Formula; Space group; Method; G-modulus [GPa]
triclinic Sc2Ni2GeAsO9; P1, triclinic; ML-r2SCAN+U; 78
orthorhombic TiInGeMo5; Pmm2, orthorhombic; ML-r2SCAN; 104
Zr4Au2B; Pnma; ML-r2SCAN; 47.9
cubic ordered Ca0.25Sr0.75S; Pm-3m, cubic; ML-r2SCAN; 36.4